Si2B [I4/mcm]
functional: ML-r2SCAN
intraband plasma frequency: 5.49 eV

amorphous Ag47Hf26Mg27 oxide
functional: ML-r2SCAN+rVV10
remark: a learned potential made the glass
Young modulus: 93 GPa

Pm-3m TiRe(111) on C2/m Sb2AsS2(20-1)
functional: ML-r2SCAN+rVV10 with HSE06 band edges
remark: this method failed a lab check
φBn: 0.26 eV

SnSe2 monolayer in contact with Ru(10-11)
functional: ML-r2SCAN+rVV10 with HSE06 band edges
remark: this method failed a lab check
φBn: 0.37 eV